# Output of a DFT surrogate for possibly hypothetical materials

Q: What does ML-r2SCAN+rVV10 give for amorphous Ta72Pb28 oxide (remark: a learned potential made the glass)?
A: The formation energy is -2.73 eV/atom.